* orthorhombic CuCe4O9 (space group #69), oxygen diffusion via vacancies, ion charge: -2, path: the easiest: ML-HSE06 on a learned potential's paths migration barrier 0.5 eV